Machine-learning estimates, not calculations

1. β-Ga2O3 in C2/m, Sc-on-Ga substitution next to the O monovacancy: surrogate HSE06 (remark: shallow levels aren't counted) (+2/0) level measured from the valence band maximum 2.79 eV
2. 4H-SiC in P63mc, complex of tellurium substituting for silicon and yttrium substituting for silicon: ML-predicted HSE06 neutral binding energy 2.15 eV
3. Rh, Ag_Rh with a neighbouring V_Rh, fcc: ML-predicted r2SCAN hopping barrier for long-range diffusion 1.81 eV
4. In0.5Ga0.5As, with In and Ga in alternate (001) planes (the real alloy is mostly random), substitutional Sr on the In sublattice next to a vacancy on the Ga site: ML-estimated HSE06 fixed-charge binding energy (q = -2) 0.24 eV
5. zinc-blende ZnS, substitutional Re on the Zn site in the first coordination shell of a single Co interstitial: surrogate HSE06 pair binding energy (Re_Zn(-1) + Co_i(+1) → Re_Zn–Co_i(0)) 1.03 eV
6. Si2N2O, Sc(i) [+3], orthorhombic: ML-r2SCAN migration barrier 1.02 eV
7. cubic In2O3, Li on In's site next to interstitial O: surrogate HSE06 binding energy for Li_In(0) + O_i(+1) → Li_In–O_i(+1) 2.18 eV
8. HfSiO4, Au on interstitial sites carrying total charge +3, zircon-type: ML-estimated r2SCAN migration energy 0.9 eV
9. monoclinic ZrO2 in P21/c, Ge_Zr-K_i pair: ML-estimated HSE06 (remark: shallow levels aren't counted) thermodynamic charge transition level (+1/-1) from the valence band 3.55 eV
10. silicon, one Sc atom in place of a host Si atom next to the C_i defect: estimated HSE06 binding energy associated with Sc_Si(-1) + C_i(0) → Sc_Si–C_i(-1) 0.96 eV
11. wurtzite AlN, Sn on the Al sublattice with In on the Al sublattice as its nearest neighbour: estimated HSE06 (remark: shallow levels aren't counted) CBM-referenced depth of ε(+1/-1) 1.16 eV
12. polar orthorhombic HfO2, K on Hf's site next to La on Hf's site: ML-estimated HSE06 pair binding energy at total charge -4 -0.25 eV
13. wurtzite GaN in P63mc, 1NN complex of Mn occupying one Ga site with Y substituting for Ga: ML-HSE06 binding energy (positive if they attract) (Mn_Ga(+1) + Y_Ga(0) → Mn_Ga–Y_Ga(+1)) 0.26 eV
14. crystalline InGaZnO4, with Ga and Zn ordered in rows, interstitial Ta atoms in the +3 charge state: ML-estimated r2SCAN migration barrier 1.11 eV
15. θ-Al2O3, Si_Al-Cr_i complex: surrogate HSE06 (remark: shallow levels aren't counted) 0/-1 thermodynamic level below the CBM 0.58 eV
16. beta-Si3N4, Br substituting for N as a nearest neighbour of Al occupying one Si site: ML-predicted HSE06 binding energy (positive if they attract) (Al_Si(-1) + Br_N(+2) → Al_Si–Br_N(+1)) 1.64 eV
17. zinc-blende SiGe, substitutional B on the Si site next to Na substituting for Si, an ordered alloy: ML-HSE06 (remark: shallow levels aren't counted) -2/-3 ionization level above the VBM 0.94 eV
18. tetragonal rutile SnO2, Se on O's site next to Sn on O's site: surrogate HSE06 energy released by the reaction Se_O(+2) + Sn_O(+4) → Se_O–Sn_O(+6) 0.29 eV
19. wurtzite ZnO, Re_Zn-Zn_O pair: surrogate HSE06 (remark: shallow levels aren't counted) +2/+1 ionization level above the VBM 1.83 eV
20. Ge, P interstitial with charge -1, diamond-cubic: ML-r2SCAN rate-limiting migration barrier 0.66 eV
21. α-quartz SiO2, Cu_i-Fe_i complex: estimated HSE06 equilibrium binding energy at mid-gap 0.01 eV
22. ZrSiO4 in I41/amd, Ti_Zr-Cl_i complex: ML-HSE06 complex binding energy, Ti_Zr(-1) + Cl_i(0) → Ti_Zr–Cl_i(-1) 0.93 eV
23. 2H-WSe2 in P63/mmc, Mo on W's site next to Nb on W's site: surrogate HSE06 binding energy (positive if they attract) (between neutral defects) -0.17 eV
24. rhombohedral LaAlO3, antimony substituting for aluminum beside oxygen at an aluminum site: surrogate HSE06 binding energy (positive if they attract) (O_Al(-1) + Sb_Al(0) → O_Al–Sb_Al(-1)) 0.85 eV
25. wurtzite BeO in #186, interstitial vanadium diffusion, doubly positive: ML-estimated DFT-r2SCAN migration barrier 1.95 eV
26. zinc-blende GaAs, interstitial P atoms in the 0 charge state: surrogate r2SCAN rate-limiting migration barrier 0.73 eV
27. bixbyite Sc2O3, Hf_int in the +4 charge state: ML-estimated r2SCAN hopping barrier for long-range diffusion 2.26 eV
28. HfZrO4 in Pc, Ta at a site normally held by Hf immediately neighbouring Ga substituting for O, an ordered alloy: ML-estimated HSE06 (remark: shallow levels aren't counted) transition level above valence band (-4/-6) 5.52 eV
29. cubic BAs in F-43m, Al on the B site next to Be on the B site: ML-HSE06 defect-pair binding energy for Al_B(0) + Be_B(-1) + h⁺ → Al_B–Be_B(0) 0.08 eV
30. rutile TiO2, interstitial Pt with charge +4: ML-estimated r2SCAN migration barrier 1.53 eV
31. cubic Y2O3, one F atom in place of a host O atom paired with a single Fe interstitial at nearest-neighbour distance: ML-HSE06 (remark: shallow levels aren't counted) energy of the +1/0 transition above the valence band top 4.88 eV
32. h-BN, F_i-O_i complex: ML-predicted HSE06 neutral complex dissociation energy 2.35 eV